ML estimates for real and hypothetical materials.

ML-r²SCAN+rVV10 with HSE06 band edges gives orthorhombic V₂C(111)/cubic MgO(100) (remark: this method failed a lab check) a barrier height Φ_Bn of 2.29 eV.